Within ML-r2SCAN+rVV10, (ZnO)0.54(WO3)0.35(SiO2)0.11 glass (remark: a learned potential made the glass) is found to have a formation energy of -2.09 eV per atom.

Within ML-HSE06 + SOC, the Al0.625Ga0.375As0.875Sb0.125–InP1−xSbx (x = 0.0625) heterointerface on a (110) GaSb substrate (remark: this method failed a lab check) is found to have a CBO (InP0.9375Sb0.0625 relative to Al0.625Ga0.375As0.875Sb0.125) of -0.33 eV.

Within ML-r2SCAN with HSE06's shift, amorphous Si65B35 oxynitride with 40% N (remark: a learned potential made the glass; this method failed a lab check) is found to have a predicted Tauc optical gap of 5.26 eV.

Within ML-r2SCAN+rVV10 with HSE06 band edges, I4/mcm RbN3(100) on P-4m2 CdZnTe2(112) [zincblende (110)], fit 3 is found to have a VBO (RbN3 relative to CdZnTe2) of -2.09 eV.

Within ML-r2SCAN+rVV10, (PbO)0.859(Al2O3)0.047(TiO2)0.094 glass (remark: a learned potential made the glass) is found to have a formation energy of -1.64 eV per atom.

Within ML-r²SCAN, tetragonal La2ZnO4 (P4_2/ncm) is found to have a r2SCAN high-frequency relative permittivity of 4.54.

an Y0.9La0.1O1.5 gate dielectric on 4H-SiC was studied in ML-r2SCAN with hybrid band edges (remark: a learned potential made the glass; this method failed a lab check), where its conduction band offset (Y0.9La0.1O1.5 relative to 4H-SiC) equals -0.14 eV.

Within ML-HSE, the (100) face of orthorhombic PrGaO3 (Pnma) (from the bulk band edges) (remark: 4f levels left out) is found to have a VBM depth below vacuum of 7.61 eV.

Within ML-r2SCAN+rVV10, V-terminated SrVO3(001) (cubic perovskite structure) covered by Ti(0001) (remark: this method failed a lab check) is found to have a work of separation of 4.56 J m-2.

Within ML-SCAN, ZnPuAs2 (P3m1) is found to have a ΔE_f of -0.80 eV per atom.

Within ML-r2SCAN with HSE06 band edges, K incorporated on the Ba sublattice in trigonal Ba5Pt2O9 (P321) (remark: further charges may be stable) is found to have an acceptor level (0/-) above E_v of 0.76 eV.

A Se-site vacancy in monoclinic Ba2CaPbSe4 (P2/m) was studied in ML-r2SCAN with HSE06 band edges (remark: further charges may be stable), where its donor level (+/0) above E_v equals 1.93 eV.

Within ML-r²SCAN, YIn2Ga (P4/mmm) is found to have a ρ(300 K) of 13.9 uOhm cm.

Antisite Ag on the O sublattice in cubic La3AgO5 (I4_132) (in the growth regime where the defect forms most readily) was studied in ML-r2SCAN with HSE06 band edges (remark: further charges may be stable), where its defect formation energy at mid-gap equals 2.46 eV.

the AlxGa1−xAs (x = 0.6875)–Al0.625Ga0.375As0.5Sb0.5 heterointerface on a (001) InP substrate was studied in ML-HSE06 + SOC (remark: this method failed a lab check), where its VBO (Al0.6875Ga0.3125As relative to Al0.625Ga0.375As0.5Sb0.5) equals -0.35 eV.

YAu deposited on Ge(110) was studied in ML-r2SCAN with HSE06 band edges (remark: this method failed a lab check), where its Schottky barrier Φ_n equals 0.48 eV.

amorphous Zr0.8Tm0.2O1.9 on GaN was studied in ML-r2SCAN with hybrid band edges (remark: a learned potential made the glass; this method failed a lab check; 4f levels left out), where its conduction band offset (Zr0.8Tm0.2O1.9 relative to GaN) equals 1.37 eV.

A neutral N-site vacancy in orthorhombic BaTiN2 (Cmce) (nitrogen-rich environment) was studied in ML-r²SCAN, where its formation enthalpy equals 3.74 eV.

(SnO2)0.573(ZnO)0.312(In2O3)0.042(ZrO2)0.073 glass was studied in ML-r2SCAN+rVV10 (remark: a learned potential made the glass), where its mass density ρ_m equals 6.33 g/cm³.

Within ML-HSE06, on the structure from r2SCAN, triclinic C22H16CuN10O6 (P-1) is found to have a HSE06 electronic dielectric constant of 2.90.

amorphous Si97Al3 oxide was studied in ML-HSE (remark: a learned potential made the glass), where its predicted band gap (tail states included) equals 6.26 eV.

Within ML-r2SCAN+rVV10, (HfO2)0.734(Nb2O5)0.177(Y2O3)0.089 glass (remark: a learned potential made the glass) is found to have a formation energy of -3.51 eV per atom.

Within ML-r2SCAN+rVV10, the (40-3) face of monoclinic Li2Ca6Zn3ZrS12 (C2) is found to have an E_surf of 0.68 J m-2.

Within ML-r²SCAN, tetragonal ordered K0.5Na0.5GaO2 (I-4) is found to have an effective mass of a hole (m*_h) of 3.7 m0.